Estimated by a model fitted to DFT

At the estimated r²SCAN+rVV10 level, Rh(111) on TiSi-ended Ti5Si3(10−11) (Mn5Si3 structure) (remark: this method has passed no lab check, and failed one on pairs that react) shows a work of interfacial separation per unit area of 5.11 J/m2.
At the estimated r²SCAN+rVV10 level, Bi₃Se₄(0001) [R3̄m] with a LiGa(100) [Fd3̄m] overlayer shows an interface separation energy of 1.21 J/m2.